Calculated results with some random noise added

Formula & Space group & System & Theory & Result \\
\hline
fluorite CaF2 & - & mobile interstitial Be, q = +2 & approximate HSE06 & rate-limiting migration barrier (in all three dimensions) 0.88 eV \\
InP & F-43m & vacancy-mediated Hf diffusion, zinc-blende, on In's site, paired with a vacancy of In, charge -2 & approximate r2SCAN & migration barrier (in all three dimensions) 1.62 eV \\